Estimated by a model fitted to DFT

- wurtzite ZnO (space group P63mc), Ag on Zn's site next to Se on O's site: ML-estimated HSE (remark: shallow levels aren't counted) transition level above valence band (+3/+1) 0.33 eV
- cubic gallium(III) arsenide, fluorine–magnesium complex (Fᵢ–Mg_{Ga}): ML-estimated HSE binding energy (positive if they attract) (Mg_Ga(-1) + F_i(-1) → Mg_Ga–F_i(-2)) 0.01 eV